Values estimated by a neural network (not simulated directly):

[ML-r2SCAN meta-GGA] film of Pt3W on amorphous Al2O3, with 2 O/nm² at the interface (remark: a learned potential made the glass): unrelaxed work of separation = 1.98 J/m²